Output of a DFT surrogate.

ML-DFT (r2SCAN) gives Ba18Cu6MoTi2 (Fmmm) a permittivity at 633 nm (ε2) of 10.8.